Estimates for ideal, clean interfaces

With ML-predicted r2SCAN+rVV10, we obtain for the Ca-terminated CaSnO3(010)–Pb(001) interface (remark: this method failed a lab check: a work of adhesion's change between two substrates) a reversible work per unit area to separate the interface into two free surfaces of 0.45 J/m2.
With ML-predicted r2SCAN+rVV10, we obtain for a Ba2ZnSb2(110) (Ibam)/YTaO4(010) (P2/c) stack a work per unit area to separate the interface into two free surfaces of 0.45 J/m2.
Calculations on an Ag3Sn(100) (Pmmn)/LaB6(111) (Pm-3m) stack with ML-predicted r2SCAN+rVV10 yield a work per unit area to separate the interface into two free surfaces of 1.3 J/m2.
Calculations on P63/mmc Co(0001) on Pa-3 PdSb2(111) with ML-predicted r2SCAN+rVV10 yield a work per unit area to separate the interface into two free surfaces of 2.47 J/m2.
With ML-predicted r2SCAN+rVV10, we obtain for a Nb3Au(110) (Pm-3n)/Gd2Ti2O7(110) (Fd-3m) stack (remark: this method failed a lab check: work of separation) a work per unit area to separate the interface into two free surfaces of 2.15 J/m2.
With ML-predicted r2SCAN+rVV10, we obtain for a LiTl(100) (Pm-3m)/TiB2(10-12) (P6/mmm) stack a work per unit area to separate the interface into two free surfaces of 2.21 J/m2.
Calculations on a LiGa(100) (Fd-3m)/Al(100) (Fm-3m) stack with ML-predicted r2SCAN+rVV10 yield a work per unit area to separate the interface into two free surfaces of 1.49 J/m2.
Calculations on an ErMg(110) (Pm-3m)/Ba3SnO(110) (Pm-3m) stack with ML-predicted r2SCAN+rVV10 yield a work per unit area to separate the interface into two free surfaces of 0.91 J/m2.
Calculations on an IrGe(001) (Pnma)/SiS2(110) (Ibam) stack with ML-predicted r2SCAN+rVV10 (remark: this method failed a lab check: work of separation) yield a work per unit area to separate the interface into two free surfaces of 0.43 J/m2.
With ML-predicted r2SCAN+rVV10, we obtain for I4/mcm CuAl2(101) on Cmcm VB(010) a work per unit area to separate the interface into two free surfaces of 4.02 J/m2.
Calculations on W(110) on YSi(111) (CrB structure) with ML-predicted r2SCAN+rVV10 (remark: this method has passed no lab check, and failed one on pairs that react) yield a reversible work per unit area to separate the interface into two free surfaces of 3.31 J/m2.
Calculations on Pm-3m LaPb3(111) on P-3m1 Nd2O2S(0001) with ML-predicted r2SCAN+rVV10 (remark: this method failed a lab check: work of separation) yield a work per unit area to separate the interface into two free surfaces of 0.76 J/m2.